| compound | theory | predicted bandgap of the second layer [eV] |
|---|---|---|
| GaAs/Si0.0625Ge0.8125Sn0.125 on InP(001) | ML-HSE06 with spin–orbit coupling | 0.27 |
| Ga$_{0.0625}$In$_{0.9375}$As/Al$_{0.4375}$Ga$_{0.5625}$As$_{0.9375}$Sb$_{0.0625}$ interface, (001) orientation, at the in-plane lattice constant of InP | ML-HSE06 with spin–orbit coupling | 1.2 |
| Al0.3125Ga0.6875P0.6875Sb0.3125/GaP on InP(001) | ML-HSE06 with spin–orbit coupling | 0.8 |
| InP/In$_{0.1875}$Al$_{0.8125}$As$_{0.8125}$Sb$_{0.1875}$ interface, (110) orientation, at the in-plane lattice constant of GaSb | ML-HSE06 with spin–orbit coupling | 1.1 |
| AlAs0.375P0.625/AlAs0.25Sb0.75 on InP(001) | ML-HSE06 with spin–orbit coupling | 1.3 |
| CdS/InP$_{0.9375}$As$_{0.0625}$ interface, (001) orientation, at the in-plane lattice constant of In$_{0.375}$Al$_{0.625}$As | ML-HSE06 with spin–orbit coupling | 1.3 |
| InP/Al$_{0.625}$Ga$_{0.375}$As$_{0.8125}$Sb$_{0.1875}$ interface, (001) orientation, at the in-plane lattice constant of GaAs | ML-HSE06 with spin–orbit coupling | 1.5 |
| AlAs0.125Sb0.875/In0.3125Al0.5625Ga0.125As0.4375Sb0.5625 on InAs(001) | ML-HSE06 with spin–orbit coupling | 1.1 |
| Si0.875Ge0.125/Si0.625Ge0.375 on Si0.6875Ge0.3125(001) | ML-HSE06 with spin–orbit coupling | 1.0 |
| Ga$_{0.6875}$In$_{0.3125}$Sb/Al$_{0.625}$In$_{0.375}$Sb interface, (001) orientation, at the in-plane lattice constant of In$_{0.125}$Al$_{0.875}$Sb | ML-HSE06 with spin–orbit coupling | 1.3 |
| GaSb$_{0.625}$As$_{0.375}$/AlAs interface, (001) orientation, at the in-plane lattice constant of InP | ML-HSE06 with spin–orbit coupling | 1.7 |
| In$_{0.1875}$Al$_{0.6875}$Ga$_{0.125}$As/In$_{0.25}$Al$_{0.75}$As$_{0.6875}$Sb$_{0.3125}$ interface, (001) orientation, at the in-plane lattice constant of GaSb | ML-HSE06 with spin–orbit coupling | 1.2 |
| Al$_{0.1875}$Ga$_{0.8125}$As$_{0.0625}$Sb$_{0.9375}$/AlSb$_{0.6875}$As$_{0.3125}$ interface, (001) orientation, at the in-plane lattice constant of GaSb | ML-HSE06 with spin–orbit coupling | 1.4 |
| AlSb/In0.25Al0.75Sb on In0.3125Ga0.6875As(001) | ML-HSE06 with spin–orbit coupling | 0.7 |
| Zn$_{0.4375}$Hg$_{0.5625}$Te/In$_{0.3125}$Ga$_{0.6875}$As$_{0.1875}$Sb$_{0.8125}$ interface, (001) orientation, at the in-plane lattice constant of InP | ML-HSE06 with spin–orbit coupling | 0.37 |
| Zn$_{0.375}$Hg$_{0.625}$Te/Mg$_{0.3125}$Hg$_{0.6875}$Te interface, (001) orientation, at the in-plane lattice constant of CdTe | ML-HSE06 with spin–orbit coupling | 0.53 |
| GaSb/GaP$_{0.8125}$Sb$_{0.1875}$ interface, (001) orientation, at the in-plane lattice constant of InP | ML-HSE06 with spin–orbit coupling | 0.9 |
| In0.6875Ga0.3125As0.0625P0.75Sb0.1875/In0.9375Ga0.0625P on InP(001) | ML-HSE06 with spin–orbit coupling | 1.4 |
| In0.25Ga0.75As/In0.125Al0.6875Ga0.1875P on GaAs(001) | ML-HSE06 with spin–orbit coupling | 1.9 |
| Ge$_{0.84375}$Si$_{0.15625}$/GaAs interface, (001) orientation, at the in-plane lattice constant of Si$_{0.5}$Ge$_{0.5}$ | ML-HSE06 with spin–orbit coupling | 1.2 |
| AlP$_{0.625}$As$_{0.375}$/GaP$_{0.875}$As$_{0.125}$ interface, (001) orientation, at the in-plane lattice constant of AlAs$_{0.25}$P$_{0.75}$ | ML-HSE06 with spin–orbit coupling | 2.0 |
| In$_{0.25}$Ga$_{0.75}$As$_{0.0625}$Sb$_{0.9375}$/Ge interface, (001) orientation, at the in-plane lattice constant of GaAs | ML-HSE06 with spin–orbit coupling | 0.7 |
| In$_{0.25}$Al$_{0.625}$Ga$_{0.125}$Sb/In$_{0.875}$Al$_{0.125}$As$_{0.5625}$Sb$_{0.4375}$ interface, (001) orientation, at the in-plane lattice constant of InP | ML-HSE06 with spin–orbit coupling | 0.31 |
| GaAs/In0.5625Ga0.4375As0.0625P0.9375 on InP(001) | ML-HSE06 with spin–orbit coupling | 1.3 |